MnSn2Br6 (No. 12) by ML-r²SCAN+rVV10 => hole mass 1.5 m_e
RbCaAsO4 (P21/m) by ML-DFT-r2SCAN => hole mass 7 m_e
CsCa2CuH6 (No. 40) by ML-r²SCAN+rVV10 => hole mass 1.6 m_e
Cs2UOI5 (No. 1) by ML-DFT-r2SCAN => hole mass 4 m_e
Na2SeO4 (Fddd) by ML-DFT-r2SCAN => hole mass 7 m_e
Na2TeO3 (No. 14) by ML-HSE06 with spin-orbit coupling where it matters, averaged at 300 K, over all directions => mean hole mass in HSE06 1.9 mₑ
HfSc2TiC4N10 (No. 81) by ML-r²SCAN+rVV10 => hole mass 1.5 m_e
Ca4Bi6O13 (No. 38) by ML-r²SCAN+rVV10 => hole mass 1.7 m_e
Rb2TeS4 (No. 5) by ML-r²SCAN+rVV10 => hole mass 1.5 m_e
VF5 (No. 4) by ML-r²SCAN+rVV10 => hole mass 20 m_e
Ca2HfS4 (No. 65) by ML-HSE06 with spin-orbit coupling where it matters, averaged at 300 K, over all directions => mean hole mass in HSE06 0.8 mₑ
Ba2TiSn2O8 (No. 148) by ML-DFT-r2SCAN => hole mass 4 m_e
BaSrCa4Sb2P2 (No. 99) by ML-r²SCAN+rVV10 => hole mass 0.8 m_e
NH4K2Be2F7 (No. 62) by ML-DFT-r2SCAN => hole mass 24 m_e
Bi3Mg2Ta3O14 (No. 1) by ML-DFT-r2SCAN => hole mass 4 m_e
NiGdF5 (No. 71) by ML-r²SCAN+U => hole mass 7 m_e
Tl2InBr3 (P1) by ML-r²SCAN+rVV10 => hole mass 0.6 m_e
NH4KBeF4 (No. 33) by ML-DFT-r2SCAN => hole mass 20 m_e
Dy4SnTe2PbSe7 (No. 11) by ML-r²SCAN+rVV10 => hole mass 0.6 m_e
Li6BiP (No. 36) by ML-DFT-r2SCAN => hole mass 0.5 m_e
LaTaPt2Ge2 (No. 31) by ML-DFT-r2SCAN => hole mass 0.9 m_e
Ga4Sb12As4Ru3 (No. 1) by ML-r²SCAN+rVV10 => hole mass 0.5 m_e
NiP3N3H4Br (P-1) by ML-r²SCAN+rVV10 => hole mass 3 m_e
Mo3HO6Tb (No. 62) by ML-r²SCAN+rVV10 => hole mass 5 m_e